Machine-learning estimates, not calculations

cubic Pd(100)/cubic ThN(100) | ML-r2SCAN+rVV10 | work of separation per unit area 3.77 J/m2
cubic ThTe(110)/tetragonal CuAu(110) | ML-r2SCAN+rVV10 | work of separation per unit area 2.21 J/m2
cubic K(110)/cubic Th(111) | ML-r2SCAN+rVV10 | work of separation per unit area 0.57 J/m2
tetragonal IrO₂(110)/monoclinic ZrSe₃(001) | ML-r2SCAN+rVV10 (remark: this method failed a lab check: work of separation) | work of separation per unit area 0.71 J/m2
cubic V(110)/tetragonal V₃B₂(100) | ML-r2SCAN+rVV10 | work of separation per unit area 5.85 J/m2
Fd-3m C(100) on I-4 Cu2ZnSnSe4(100) | ML-r2SCAN+rVV10 | work of separation per unit area 2.17 J/m2
cubic Pt(100)/cubic AlP(110) | ML-r2SCAN+rVV10 (remark: this method failed a lab check: work of separation) | work of separation per unit area 4 J/m2
hexagonal NbSi₂(0001)/monoclinic CuAl(101̄) | ML-r2SCAN+rVV10 | work of separation per unit area 2.99 J/m2
monoclinic Pd₅B₂(100)/cubic Na₂Te(110) | ML-r2SCAN+rVV10 (remark: this method failed a lab check: work of separation) | work of separation per unit area 1.3 J/m2
Pm-3m BaSnO3(110) on P42/mnm GeO2(110) | ML-r2SCAN+rVV10 | work of separation per unit area 1.04 J/m2
orthorhombic PtGe(011)/cubic Ge(111) | ML-r2SCAN+rVV10 (remark: this method failed a lab check: work of separation) | work of separation per unit area 1.86 J/m2
rhombohedral Ba₂BiSbO₆(112̄0)/tetragonal LaOCl(001) | ML-r2SCAN+rVV10 | work of separation per unit area 0.38 J/m2
Ca(001) on VC(001) (rock salt structure) | ML-r2SCAN+rVV10 (remark: this method has passed no lab check, and failed one on pairs that react) | interface separation energy 1.83 J/m2
cubic YRh₂(100)/cubic ZnSe(110) | ML-r2SCAN+rVV10 (remark: this method failed a lab check: work of separation) | work of separation per unit area 1.54 J/m2
cubic HfC(100)/cubic Yb(111) | ML-r2SCAN+rVV10 | work of separation per unit area 2.06 J/m2
trigonal ZrSe₂(0001)/hexagonal MoS₂(0001) | ML-r2SCAN+rVV10 | work of separation per unit area 0.3 J/m2
cubic ZrRh₃(111)/monoclinic NbSb₂(101̄) | ML-r2SCAN+rVV10 | work of separation per unit area 2.63 J/m2
cubic ScSb(100)/hexagonal NbB₂(101̄1) | ML-r2SCAN+rVV10 | work of separation per unit area 1.96 J/m2
hexagonal CdSe(101̄0)/rhombohedral MoS₂(0001) | ML-r2SCAN+rVV10 | work of separation per unit area 0.26 J/m2
orthorhombic CrB₄(100)/tetragonal AlGaAs₂(001) [zincblende (100)] | ML-r2SCAN+rVV10 (remark: this method failed a lab check: work of separation) | work of separation per unit area 3.16 J/m2
orthorhombic BaAg₂(112)/cubic ZnS(110) | ML-r2SCAN+rVV10 (remark: this method failed a lab check: work of separation) | work of separation per unit area 0.83 J/m2
orthorhombic HfSi(110)/monoclinic InTaO₄(110) | ML-r2SCAN+rVV10 (remark: this method failed a lab check: work of separation) | work of separation per unit area 2.31 J/m2
tetragonal BiOI(001)/tetragonal Cu₂ZnGeSe₄(001) | ML-r2SCAN+rVV10 | work of separation per unit area 0.41 J/m2
Pm-3n V3Sn(100) on P6/mmm ThNi2(0001) | ML-r2SCAN+rVV10 | work of separation per unit area 4.43 J/m2